formula  space group  functional  remark  highest phonon wavenumber at q = 0 (without LO–TO splitting) [cm^-1]
CaAgSb  Pnma  ML-r²SCAN+rVV10  without LO-TO splitting  203
Sm3MnAlS7  P63  ML-r²SCAN  without LO-TO splitting  477